formula; space group; case; method; remark; result
AgCuCdSiTe4; I-4; As on Si's site; ML-DFT-HSE06; further charges may be stable; charge-state transition level (0/+1) referenced to the VBM 0.47 eV
La4MgSc2Co3Au; No. 176; -; ML-DFT-r2SCAN; -; formation energy per atom -0.17 eV per atom
Al(100)/1L PdSe2 junction; -; -; ML-r2SCAN+rVV10; -; unrelaxed work of separation W_sep 3.68 J m⁻²
glassy Hf–Al–O–N (27.1 at.% Hf, 16.6 at.% Al, 10.1 at.% O and 46.1 at.% N); -; -; ML-r2SCAN+rVV10; a learned potential made the glass; Young's modulus 180 GPa
InSn6Te8; No. 148; neutral vacant tellurium site (Va_Te), Te-rich limit; ML-DFT-r2SCAN; -; ΔEf 1.03 eV
Ba3(BO3)P; No. 194; germanium substitutional on phosphorus (Ge_P), in the growth regime where the defect forms most readily; ML-r2SCAN with HSE06 band edges; further charges may be stable; formation energy with the Fermi level at midgap 0.92 eV
RuO2(110)/1L WSi2N4 junction; -; -; ML-r2SCAN+rVV10; -; unrelaxed work of separation W_sep 0.41 J m⁻²
Y8Sc12Ge2Os15Pb3; P23; -; ML-DFT-r2SCAN; -; predicted bandgap 0.00 eV
CdTe/Hg0.375Cd0.625S0.3125Te0.6875 on CdTe(110); -; -; ML-HSE06+SOC; this method failed a lab check; Ev(first layer) - Ev(second layer) -0.08 eV
TiTa3O6; No. 182; -; ML-DFT-HSE06; -; predicted bandgap 1.01 eV
In3BO6; Pnma; (121) surface; ML-r2SCAN+rVV10; -; surface energy 1.41 J m⁻²
fcc Pt(111)/tetragonal Zn3P2(001) stack; -; -; ML-r2SCAN+rVV10 with HSE06 band edges; this method failed a lab check; Ec − EF at the interface 0.82 eV